Properties predicted by machine learning for possibly hypothetical materials (not first-principles results)

Cs3Ag3As2 (R-3m), Mo on As's site, in the growth that favours it most by ML-r2SCAN+rVV10 with HSE06 band edges (remark: further charges may be stable) → defect formation energy with E$_{F}$ halfway between the VBM and CBM 3.93 eV
rhombohedral GaBiO$_{3}$ (R3c, rhombohedral), neutral vacant O site, oxygen chemical potential at its upper limit by ML-r2SCAN → E$_{f}$ 4.44 eV
trigonal ScTaMn$_{2}$SbAsRu$_{2}$ (P3m1, trigonal) by ML-r2SCAN → shear modulus 76 GPa
monoclinic PuNaO$_{3}$ (P2$_{1}$/m, monoclinic) by ML-r2SCAN → shear modulus 39.2 GPa
amorphous Si68C14O18 at 2.239 g/cm³ by ML-r2SCAN+rVV10 (remark: a learned potential made the glass) → formation energy E$_{f}$ -0.41 eV per atom
C2H18MgN2O12S2 (P-1) by ML-r2SCAN+rVV10 → effective mass of electrons 0.65 mₑ
Sc (0001)/Al-terminated LiAlO$_{2}$ (101) interface by ML-r2SCAN+rVV10 (remark: this method failed a lab check) → separation work 2.56 J/m2
hexagonal Rh$_{5}$Tl$_{2}$Sc$_{3}$O$_{14}$ (P6$_{3}$/m, hexagonal) by ML-PBEsol → predicted VBM–CBM gap 0.00 eV
LiNbO3-type MnSnO$_{3}$ by ML-r2SCAN+U → heat of formation -1.96 eV per atom
monoclinic MnCoNd$_{2}$O$_{6}$ (P2$_{1}$/c, monoclinic) by ML-r2SCAN+U → hole eff. mass 1.60 mₑ
Ti$_{3}$Pd on top of a-Al$_{2}$O$_{3}$, with 7 interfacial O atoms per nm² by ML-r2SCAN (remark: a learned potential made the glass) → unrelaxed work of separation 2.80 J/m2
tetragonal ZnMgTe$_{2}$ (P$\bar{4}$m2, tetragonal), Te vacancy (Va$_{Te}$) diffusion, ion charge: -2, path: the easiest by ML-r2SCAN+rVV10 on a learned potential's paths → migration energy 1.26 eV
Fe$_{3}$Si on top of AlGaN$_{2}$ (0001) by ML-r2SCAN → interfacial energy 2.45 J/m2
monoclinic C$_{2}$H$_{3}$N$_{3}$S (P2$_{1}$/c, monoclinic), (010) slab by an ML model of the study of adsorption in HSE06 (starting from r2SCAN's structures) → H adsorption energy (HSE06) 0.89 eV
Hf2(CN2)N2 (P-3m1), interstitial H, in the growth that favours it most by ML-r2SCAN with HSE06 band edges (remark: further charges may be stable) → defect formation energy with E$_{F}$ halfway between the VBM and CBM 1.37 eV
K2UO4 (I4/mmm), O migration by the interstitial mechanism, path: the easiest by ML-r2SCAN on a learned potential's paths → migration energy 1.40 eV